Machine-learning estimates, not calculations

crystal	method	remark	ideal work of separation (W_sep) [J m-2]
Ho(10-10)/NdCd(110) interface	ML-estimated r²SCAN+rVV10	-	2.16
PaIr3(110)/Mo3Al2C(110) interface	ML-estimated r²SCAN+rVV10	-	5.31
MoN(10-10)/HoS(100) interface	ML-estimated r²SCAN+rVV10	-	2.5
SrP(10-10)/LaSeF(10-10) interface	ML-estimated r²SCAN+rVV10	-	0.92
Ti3SiC2(0001)/Ti6O(0001) interface	ML-estimated r²SCAN+rVV10	-	5.64
NbGa3(101)/SrBi2O4(100) interface	ML-estimated r²SCAN+rVV10	this method failed a lab check: work of separation	0.46
PtSb(10-11)/ZrIr3(100) interface	ML-estimated r²SCAN+rVV10	-	3.42
V(100)/CaO(100) interface	ML-estimated r²SCAN+rVV10	this method failed a lab check: work of separation	1.52